Estimated by a model fitted to DFT

1. SiC [F-43m], vanadium migration by the interstitial mechanism, 3C, charge +1: ML-predicted HSE06 migration barrier 2.41 eV
2. zinc-blende CdTe, vacancy-mediated N_Te (V_Te partner) carrying total charge +1: ML-estimated HSE06 migration enthalpy 1.51 eV